Estimates for ideal, clean interfaces

YGe(001)/Ti₅Si₃(10-10)
functional: surrogate r2SCAN+rVV10
work per unit area to separate the interface into two free surfaces: 2.4 J/m2

ZnSnF₆(01-12)/PtF₄(110)
functional: surrogate r2SCAN+rVV10
work per unit area to separate the interface into two free surfaces: 0.9 J/m2